Machine-learning estimates, not calculations

Calculations on a W atom occupying a Hf site next to a Cu atom at an interstitial site in polar orthorhombic HfO2 with ML-HSE06 yield a binding energy of the complex formed via W_Hf(0) + Cu_i(+1) → W_Hf–Cu_i(+1) of 0.51 eV.

With surrogate HSE06, we obtain for the Cu_Ga substitutional defect with the Ca_Ga substitutional defect as its nearest neighbour in zinc-blende GaAs (F-43m) a E_B (neutral) of 0.26 eV.